A fitted model's guesses for possibly hypothetical materials (not calculations)

| Crystal | Theory | Interface energy per unit area [J/m²] |
|---|---|---|
| GaSb (001) covered by TiGa3 | ML-r2SCAN meta-GGA | 1.09 |
| InGaP2 (001) covered by Be | ML-r2SCAN meta-GGA | 1.40 |
| Ti2AlC on AlP(110) | ML-r2SCAN meta-GGA | 0.21 |
| 6H-SiC (0001) covered by PdZn | ML-r2SCAN meta-GGA | 1.69 |
| c-BN (110) covered by V3B2 | ML-r2SCAN meta-GGA | 4.16 |
| Pt2Ga3 on GaSb(001) | ML-r2SCAN meta-GGA | 0.64 |
| ZnO (10-10) covered by ScZn | ML-r2SCAN meta-GGA | -3.25 |
| CdTe (001) covered by Mg2Y | ML-r2SCAN meta-GGA | -0.89 |